Task: estimate the ML-r2SCAN+rVV10 with HSE06 band edges result for the CoSi<sub>2</sub> (111)/rhombohedral LaAlO<sub>3</sub> (0001) interface (remark: this method failed a lab check).
Answer: Schottky barrier height for electrons 0.9 eV

Task: estimate the ML-r2SCAN+rVV10 with HSE06 band edges result for the Ag (100)/AlN (11-20) interface (remark: this method failed a lab check).
Answer: Schottky barrier height for electrons 2.8 eV

Task: estimate the ML-r2SCAN+rVV10 with HSE06 band edges result for P-6m2 WC(11-20) on I4/mmm CsAuCl3(001) (remark: this method failed a lab check).
Answer: Schottky barrier height for electrons 0.1 eV

Q: What does ML-r2SCAN+rVV10 with HSE06 band edges give for P63/mmc NbSe2(0001) on F-43m CuI(110) (remark: this method failed a lab check)?
A: The Schottky barrier height for electrons is 2.1 eV.

Task: estimate the ML-r2SCAN+rVV10 with HSE06 band edges result for the TiSi<sub>2</sub> (001) (Cmcm)/MgMoN<sub>2</sub> (10-12) interface (remark: this method failed a lab check).
Answer: Schottky barrier height for electrons 1.0 eV

Task: estimate the ML-r2SCAN+rVV10 with HSE06 band edges result for the HoTl (110)/SrS (100) interface (remark: this method failed a lab check; 4f levels left out).
Answer: Schottky barrier height for electrons 0.3 eV

Task: estimate the ML-r2SCAN+rVV10 with HSE06 band edges result for Fd-3m Bi2Ir2O7(111) on R-3m RbNdSe2(0001) (remark: this method failed a lab check; 4f levels left out).
Answer: Schottky barrier height for electrons 2.3 eV

Q: What does ML-r2SCAN+rVV10 with HSE06 band edges give for Fm-3m NdS(100) on R-3m Sr3V2O8(0001) (remark: this method failed a lab check; 4f levels left out)?
A: The Schottky barrier height for electrons is 0.4 eV.

Task: estimate the ML-r2SCAN+rVV10 with HSE06 band edges result for Pnma TiB(001) on P42/mnm GeO2(100) (remark: this method failed a lab check).
Answer: Schottky barrier height for electrons -0.1 eV

Q: What does ML-r2SCAN+rVV10 with HSE06 band edges give for the MnPt (101)/Rb<sub>2</sub>HgO<sub>2</sub> (001) interface (remark: this method failed a lab check)?
A: The Schottky barrier height for electrons is 2.6 eV.

Q: What does ML-r2SCAN+rVV10 with HSE06 band edges give for the Au (111)/SiGe (110) interface (remark: this method failed a lab check)?
A: The Schottky barrier height for electrons is 0.8 eV.

Task: estimate the ML-r2SCAN+rVV10 with HSE06 band edges result for the NbGe<sub>2</sub> (0001)/CaMg<sub>2</sub>As<sub>2</sub> (0001) interface (remark: this method failed a lab check).
Answer: Schottky barrier height for electrons 0.9 eV

Task: estimate the ML-r2SCAN+rVV10 with HSE06 band edges result for the NiSb (0001)/Cu<sub>2</sub>CdSiS<sub>4</sub> (010) interface (remark: this method failed a lab check).
Answer: Schottky barrier height for electrons 1.0 eV

Task: estimate the ML-r2SCAN+rVV10 with HSE06 band edges result for the NbRh<sub>3</sub> (111)/BeO (11-20) interface (remark: this method failed a lab check).
Answer: Schottky barrier height for electrons 5.1 eV

Q: What does ML-r2SCAN+rVV10 with HSE06 band edges give for the HfMo<sub>2</sub> (100)/ZnGa<sub>2</sub>O<sub>4</sub> (100) interface (remark: this method failed a lab check)?
A: The Schottky barrier height for electrons is 0.5 eV.

Task: estimate the ML-r2SCAN+rVV10 with HSE06 band edges result for the PrMg (100)/Sc<sub>2</sub>Se<sub>3</sub> (001) interface (remark: this method failed a lab check; 4f levels left out).
Answer: Schottky barrier height for electrons 0.1 eV

Q: What does ML-r2SCAN+rVV10 with HSE06 band edges give for the LuPd (110)/GaAsO<sub>4</sub> (01-12) interface (remark: this method failed a lab check)?
A: The Schottky barrier height for electrons is 0.5 eV.

Q: What does ML-r2SCAN+rVV10 with HSE06 band edges give for P63/mmc Ti2AlN(0001) on I-42d CdSnP2(100) (remark: this method failed a lab check)?
A: The Schottky barrier height for electrons is 0.6 eV.

Task: estimate the ML-r2SCAN+rVV10 with HSE06 band edges result for the Zn (0001)/Ag<sub>3</sub>PS<sub>4</sub> (010) interface (remark: this method failed a lab check).
Answer: Schottky barrier height for electrons 1.0 eV

Q: What does ML-r2SCAN+rVV10 with HSE06 band edges give for the NbSb<sub>2</sub> (20-1)/BP (110) interface (remark: this method failed a lab check)?
A: The Schottky barrier height for electrons is 1.2 eV.

Q: What does ML-r2SCAN+rVV10 with HSE06 band edges give for Pm-3m TiIr3(110) on P63/mmc MoS2(0001) (remark: this method failed a lab check)?
A: The Schottky barrier height for electrons is 0.6 eV.

Q: What does ML-r2SCAN+rVV10 with HSE06 band edges give for the PdCu<sub>3</sub> (100)/PbF<sub>4</sub> (001) interface (remark: this method failed a lab check)?
A: The Schottky barrier height for electrons is -0.1 eV.

Q: What does ML-r2SCAN+rVV10 with HSE06 band edges give for P63/mmc Ti2AlN(10-10) on P21/c LaVO4(010) (remark: this method failed a lab check)?
A: The Schottky barrier height for electrons is 0.6 eV.

Q: What does ML-r2SCAN+rVV10 with HSE06 band edges give for the Co<sub>2</sub>FeAl (100)/MgAl<sub>2</sub>O<sub>4</sub> (100) interface (remark: this method failed a lab check)?
A: The Schottky barrier height for electrons is 3.3 eV.